README: all listed values are machine-learned estimates of what the stated method would give and should not be cited as calculations or measurements. Some random noise has been added.

Estimated r2SCAN predicts the segregation energy per atom (most stable interface position minus a position inside the semiconductor) for the YC$_{2}$ (relaxed from COD 1532420)/Si (110) interface with the N_Si substitutional defect (remark: an idealized interface) to be about -2.68 eV.
The entry for Bi on Si's site next to interstitial Mn in zinc-blende SiGe (F-43m, an ordered alloy) records the estimated HSE06 binding energy of the complex (energy released on pairing) for neutral defects as -0.13 eV.
When a pair made of substitutional Mn and interstitial vanadium in α-Ge is treated with estimated HSE06, the binding energy (positive if they attract) (between neutral defects) is 2.82 eV.
For the V_O–As_Zr center in ordered Hf0.5Zr0.5O2 (Pc, alloy in an ordered configuration), the binding energy (positive if they attract) (between neutral defects) expected from estimated HSE06 is 2.18 eV.
The estimated HSE06 functional places the binding energy Eb (neutral pair from neutral constituents, > 0 is attractive) for a defect pair of a hafnium interstitial defect and a carbon atom occupying a zirconium lattice site in monoclinic ZrO2 (P2_1/c) at 3.9 eV.
Evaluating the bulk-to-interface segregation energy for the Sb_Si substitutional defect at the interface that Si (111) forms with Zr$_{2}$Si (remark: an idealized interface) with estimated r2SCAN gives about -0.54 eV.
This section concerns Sb (0001) on TiSi$_{2}$ (111) (C54 type) with hydrogen at a coverage of 0.57 ML trapped beneath the film (remark: this method has passed no lab check, and failed one on pairs that react), whose relaxed film-substrate work of separation in estimated r2SCAN+rVV10 is 0.5 J/m2.
The estimated HSE06 value of the binding energy (positive if they attract) (between neutral defects) for Nb on Si's site next to interstitial Fe in diamond cubic Si (Fd-3m) is 1.9 eV.
For reference, the estimated r2SCAN+rVV10 relaxed adhesion energy (work per area to split the interface, minimized over which surface keeps the impurity) for Tl (0001) on ruthenium diboride-type OsB$_{2}$ (110) with an amount of oxygen equivalent to 1.25 ML where the two meet (remark: this method has passed no lab check, and failed one on pairs that react) is 1.22 J/m2.
Q: What is the estimated r2SCAN+rVV10 work of adhesion (energy per area to part the interface into relaxed surfaces, leaving the impurity where the energy is lower) for FeB-type HfSi (111) coated with Ag (001), with 1.17 ML of chlorine at the boundary (remark: this method has passed no lab check, and failed one on pairs that react)? A: 0.51 J/m2.
The estimated r2SCAN+rVV10 data give the relaxed work of separation (impurity left on the energetically preferred surface) for In$_{2}$O$_{3}$ (0001) (corundum type) covered first with 0.85 ML of carbon and then with Pt (001) (remark: this method failed a lab check: a work of adhesion's change between two substrates) as about 1.7 J/m2.
